Learned estimates of DFT results for known or invented materials:

Q: What does ML-HSE06+SOC give for the GaSb/In0.4375Al0.5625As0.1875Sb0.8125 heterojunction, pseudomorphic on AlSb(110) (remark: this method failed a lab check)?
A: The conduction band offset ΔE_c (positive if lower in GaSb) is 0.35 eV.

Q: What does ML-r2SCAN give for strontium aluminate [P2_1/c]?
A: The static dielectric constant κ is 9.6.

Task: estimate the ML-HSE06 result for V_{Cu} in SrCuIrOSe2 [P2_1/m] (remark: further charges may be stable).
Answer: transition level ε(0/-) measured from the VBM 0.05 eV

Task: estimate the ML-r2SCAN result for TiGe3O8 [Cmmm].
Answer: bulk modulus K 253 GPa

Q: What does ML-r2SCAN with HSE06 band edges give for V2AlC on Ge(110) (remark: this method failed a lab check)?
A: The barrier height Φ_Bn is 0.44 eV.

Q: What does ML-r2SCAN+rVV10 give for glassy Al0.79Ti0.21O1.605 (remark: a learned potential made the glass)?
A: The dens. is 3.37 g/cm^3.

Task: estimate the ML-r2SCAN result for Nb3Au2 on InGaP2(001).
Answer: interfacial energy γ -0.05 J/m²

Task: estimate the ML-r2SCAN+rVV10 result for the (1 1 0) surface of Al2GaSi3Ag3Sn3P12 [I-4].
Answer: ionization potential (IP) 5.50 eV